| crystal | method | remark | work per unit area to separate the interface into two free surfaces [J m-2] |
|---|---|---|---|
| orthorhombic Ru5Si3(100)/tetragonal CuBSe2(101) interface | ML-r2SCAN+rVV10 | this method failed a lab check | 2.37 |